The following values are all machine-learning estimates of the named functional's results, rather than calculations or measurements. Some random noise has been added.

We consider Bi on O's site next to interstitial Mo in Si2N2O (Cmc21), for which the ML-estimated HSE06 association energy for neutral pair from neutral constituents (> 0 is attractive) is 4.3 eV.
In ML-estimated r2SCAN, the relaxed adhesion energy (work per area to split the interface, minimized over which surface keeps the impurity) associated with the interface between Sn (100) and LiNbO3 (11-20) containing 4.9e14 carbon atoms per square centimetre (remark: not checked against measurements) is 0.30 J m-2.
Based on ML-estimated r2SCAN, the relaxed work of adhesion for an interface holding zirconium at 4.9 atoms per nm² between Sn (100) and β-gallia-structured Ga2O3 (100) (remark: not checked against measurements) is estimated at 0.80 J m-2.
Applied to the Si(As)-Ag(i) complex in CuAu-type In0.5Ga0.5As (an ordered alloy), ML-estimated HSE06 gives the pair binding energy (neutral pair from neutral constituents, positive if bound) as 0.71 eV.
Note on an interface between TaNi3 (relaxed from COD 1522612) and Si (100) containing one antimony atom in place of a host Si atom (remark: an idealized interface): bulk-to-interface transfer energy (dopant energy at the best interface site minus that in the semiconductor) with ML-estimated r2SCAN is about -0.5 eV.
